Machine-learning estimates, not calculations

formula & case & theory & binding energy (positive if they attract) (Sc_Hf(-1) + N_i(+1) → Sc_Hf–N_i(0)) [eV] \\
\hline
monoclinic HfO2 & Sc_Hf substitutional defect with a single N interstitial as its nearest neighbour & ML-HSE06 & 0.62 \\